# Predictions of a model fitted to DFT for materials that may not exist (not calculations)

Si (111) with a Ta₃Au overlayer, with interfacial Y; ML-r2SCAN with HSE06 band edges (remark: this method failed a lab check); electron injection barrier 0.3 eV